Formula	Theory	Remark	Conduction band offset E<sub>c</sub>(In<sub>0.375</sub>Al<sub>0.625</sub>As) − E<sub>c</sub>(In<sub>0.5625</sub>Ga<sub>0.4375</sub>As) [eV]
In0.5625Ga0.4375As/In0.375Al0.625As on InAs0.5P0.5(001)	ML-HSE06 + SOC	this method failed a lab check	0.71